These calculated values have been blurred a little, so none is exact.

Evaluating the grain boundary segregation energy per defect for a 4-fold supercell of the Σ11(113) grain boundary in copper with sulfur replacing the host atom at the most spacious site with approximate r²SCAN gives about -0.20 eV.
In the approximate r²SCAN description of a (112̄1) grain boundary in ruthenium where C occupies void 1 and B occupies void 2, the grain boundary segregation energy per defect is -0.3 eV.
Q: What is the approximate LDA (VASP, mesh ang: 32) grain boundary segregation energy per defect for a Σ27(115) grain boundary in Co with substitutional B at the tight site? A: about -1.5 eV.
The approximate r²SCAN (Ansatz, on a learned potential's structure, coarse mesh) functional places the grain boundary segregation energy per defect for a Σ5(310) grain boundary in Mo with C in hole 1 at about -2.44 eV.
Turning to the Mo Σ11(332) GB with O substituted at its most open site and S at its most compressed site, the approximate r²SCAN (VASP, on a learned potential's structure, cutoff ev: 450, mesh ang: 32, semicore: True) grain boundary segregation energy per defect amounts to -1.57 eV.
Note that the approximate LDA (VASP, mesh ang: 32) grain boundary segregation energy per defect for Co Σ3(111) GB + C_i (site 1, 4× cell) is 0.0 eV.
In approximate r²SCAN, the grain boundary segregation energy per defect associated with a (11-23) grain boundary in Ru with S in hole 2 and its roomy atom taken out is -3.00 eV.
Method: approximate r²SCAN (Ansatz, relaxing); property: grain boundary segregation energy per defect; structure: a Σ3 twist (110) grain boundary in Mo with S in hole 1 and its roomy atom taken out and its tight atom taken out; value: about -1.60 eV.
Within the approximate r²SCAN (VASP, on a learned potential's structure, cutoff ev: 450, mesh ang: 32) approximation, the grain boundary segregation energy per defect for a Σ9(221) grain boundary in Cu with substitutional S at the loose site takes the value about -0.38 eV.
